Pt2Rh4MgGe3 in P-4m2 was studied in ML-r²SCAN, where its plasma frequency equals 3.92 eV.
ZrH3O7PrSe in P43, #78 was studied in ML-r²SCAN+rVV10, where its E_f equals -2.14 eV atom⁻¹.